Task: estimate the ML-r2SCAN+rVV10 with HSE06 band edges result for tetragonal ZnF2(101) grown on chalcopyrite-type CuPN2(101).
Answer: valence offset (film less substrate) -3.06 eV

Task: estimate the ML-r2SCAN+U and HSE06 result for K7Tl2Fe11O23 (potassium thallium iron oxide) in P4/mnc.
Answer: static dielectric constant 11.9

Q: What does ML-DFT (r2SCAN) give for Cd2SnP2Se in I-4m2?
A: The shear modulus is 23.6 GPa.

Q: What does ML-DFT (r2SCAN) give for GaO(OH) in R3m?
A: The static dielectric constant is 8.6.

Task: estimate the ML-r2SCAN+rVV10 result for SbAs3Se6 in P21/m.
Answer: bulk modulus 27.6 GPa

Task: estimate the ML-DFT (PBEsol) result for Rh7Bi intermetallic in I4/mmm.
Answer: phonon-limited resistivity at 300 K 32.3 μΩ cm

Q: What does ML-DFT (r2SCAN) give for Ge2C in P-1?
A: The plasma frequency is 2.20 eV.

Q: What does ML-RPBE give for a (10-10)-oriented surface of Zr3SiEr2 in P63/mmc?
A: The adsorption energy of CO by RPBE is -2.86 eV.

Q: What does ML-r2SCAN and HSE06 give for Zn16SnSi7O40 in Cm?
A: The static dielectric constant is 6.40.

Task: estimate the ML-DFT (r2SCAN) result for NiMnGa4 intermetallic in P4/mmm.
Answer: predicted band gap 0.00 eV

Q: What does an ML model of the study of a defect (r2SCAN+rVV10, against HSE06's band edges) give for a substitutional tellurium impurity at the selenium site (Te_Se) in ScInSe2 (scandium indium selenide) in R-3m (remark: further charges may be stable)?
A: The defect's formation energy in mid-gap, under the growth that favours it is 0.31 eV.

Q: What does ML-DFT (r2SCAN) give for a (001)-oriented surface of MgFeRh intermetallic in Imma?
A: The work function is 3.90 eV.

Q: What does ML-r2SCAN+rVV10 with HSE06 band edges give for 1L-Bi2Se3 on a ZrSiS electrode (remark: this method failed a lab check)?
A: The electron barrier is -0.51 eV.

Q: What does ML-r2SCAN with HSE06 band edges give for an oxygen vacancy (V_O) in Ba2PbAmO6 (barium lead americium oxide) in P-1 (under the most favorable growth conditions for the defect) (remark: further charges may be stable)?
A: The formation energy with Fermi level in mid gap is 0.68 eV.

Q: What does ML-DFT (r2SCAN) give for a (041)-oriented surface of CeRu2WP (cerium ruthenium tungsten phosphide) in Cmcm?
A: The surface energy is 1.92 J/m2.

Q: What does ML-DFT (r2SCAN) give for Pt2Cu3Ga8 intermetallic in Cmmm?
A: The plasma frequency is 6.36 eV.